Estimates, from a fitted model

For each compound: ML-estimated volume per atom [Å³]; ML-estimated compression modulus [GPa]
CdGe₁₀H₁₂Se₁₂N₁₀: 17.67 26
LiSmSi: 20.9 63
NdBiMo₂O₉: 14.65 74
InCl₅: 30.0 9
Cd₆Ca₁₁Sb₁₂: 29.3 42
Al3Te18H4S4: 27.9 18
Gd₃Si₇NiH₇N: 13.36 80
Sn2BO3F: 15.82 29
CsTeH₂F₅: 16.64 14
Rb3B3Sb2F18: 15.79 14
BAsH₄SbO₄F (No. 9): 11.58 23
ZrNi3B2: 10.56 220
InClO: 19.05 37
Rb₄PbCl₆ (No. 167): 33.8 14
Nb₂Si₄O₁₃: 13.55 59
TeP₂Se₆: 27.3 19
Ca₀.₆₂MnSr₀.₃₈Li₃N₃: 11.28 79
FeLaOSb: 19.90 75
Li₁₆Ta₂N₈O: 9.64 79
BaPt₂S₅: 22.2 51
NCl₂: 23.9 7.4
Se₂Cs₂O₇: 20.2 16
LiNi₂B₂: 9.24 160
NaLuZnWO6: 11.60 140